Estimates, from a fitted model

Each compound, then its ML-estimated static dielectric constant
TaNbO4 | 28.9
Ba2CdGa6Te4S8 | 10.6
orthorhombic NaVCuO4 (Cmcm) | 9.8
ScTiTaO6 | 39.5
TbYO3 | 18.0
Na4H3BrO3 | 5.4
WSO4 | 11.4
HoMn2O4 | 15.0
SrPb2O2I2 | 16.3
TiW2O8 | 14.2
Al2Ba2O7Si | 9.5
K2NiS2O8 | 6.0
LaSr4B3O10 | 11.2
Cu0.02Ni0.98O | 12.3
Ba2YNbCe0.0152Pr0.0008O6.032 | 43.0
Ba1.99Zn0.01InNbLa0.036O6.054 | 30.2
RbLi2PO4 | 6.7
trigonal RbFe(SO4)2 (P-3) | 7.9
NdDy4BiSe3S6 | 27.4
Y0.5Al0.5N | 16.2
YTaGeO6 | 18.8
CaLi2Nb2O7 | 41.1
Ba0.33Sr0.67MnO3 | 38.7
Sr2Ge7O16 | 10.6
Sr2CeSbO6 | 17.3
K3GaBN3 | 9.3
Ba2MnGe2O7 | 9.6
Ce2N2O | 28.7
MgMnAl2O6 | 11.2
CaCdAs2O7 | 9.4
Ho2V2Ni2PtO12 | 12.0
HfTa2MnO8 | 22.2